Surrogate-model predictions

With ML-estimated r2SCAN, we obtain for Mo(i) in the +1 charge state in InGaAs2 in P-4m2 (ordered zinc-blende) a kinetic barrier to long-range diffusion of 0.73 eV.

Calculations on the C_In substitutional defect adjacent to Al substituting for In in bixbyite In2O3 with ML-HSE06 (remark: shallow levels aren't counted) yield a +3/+2 level relative to the VBM of 0.21 eV.

With estimated HSE06, we obtain for Nb on Hf's site next to interstitial Cr in monoclinic HfO2 a fixed-charge binding energy for Nb_Hf(+1) + Cr_i(+4) → Nb_Hf–Cr_i(+5) of -0.59 eV.

With estimated hybrid DFT (HSE06), we obtain for vanadium (V, which isn't a vacancy) on Si's site next to a vacancy of C in 3C-SiC in F-43m a pair binding energy (vanadium_{Si}[0] + V_{C}[0] → (vanadium_{Si}–V_{C})[0], > 0 is attractive) of 2.37 eV.